# Surrogate-model predictions for materials that may not exist (not calculations)

- PdS2 monolayer supported on NbC(100): ML-r2SCAN+rVV10 with HSE06 band edges (remark: this method failed a lab check) n-type barrier height 0.56 eV
- WSSe monolayer (S side down) supported on NiAl(110): ML-r2SCAN+rVV10 with HSE06 band edges (remark: this method failed a lab check) n-type barrier height 0.56 eV
- monolayer SnSe2 on Pt(110): ML-r2SCAN+rVV10 with HSE06 band edges (remark: this method failed a lab check) n-type barrier height 0.12 eV
- GeSe monolayer supported on ZrSiSe: ML-r2SCAN+rVV10 with HSE06 band edges (remark: this method failed a lab check) n-type barrier height 1.54 eV
- SnSe monolayer supported on Td-MoTe2: ML-r2SCAN+rVV10 with HSE06 band edges (remark: this method failed a lab check) n-type barrier height 1.36 eV
- SnS2 monolayer supported on TaS2: ML-r2SCAN+rVV10 with HSE06 band edges (remark: this method failed a lab check) n-type barrier height 1.11 eV
- GeS monolayer supported on Co(0001): ML-r2SCAN+rVV10 with HSE06 band edges (remark: this method failed a lab check) n-type barrier height 1.02 eV
- monolayer PdSe2 on TiTe2: ML-r2SCAN+rVV10 with HSE06 band edges (remark: this method failed a lab check) n-type barrier height 1.28 eV
- GeS monolayer supported on Nb(100): ML-r2SCAN+rVV10 with HSE06 band edges (remark: this method failed a lab check) n-type barrier height 1.15 eV
- monolayer WSi2N4 on NiAl(110): ML-r2SCAN+rVV10 with HSE06 band edges (remark: this method failed a lab check) n-type barrier height 1.64 eV
- WSi2N4 monolayer supported on Sn(101): ML-r2SCAN+rVV10 with HSE06 band edges (remark: this method failed a lab check) n-type barrier height 1.09 eV
- monolayer MoTe2 on Pt(111): ML-r2SCAN+rVV10 with HSE06 band edges (remark: this method failed a lab check) n-type barrier height 0.85 eV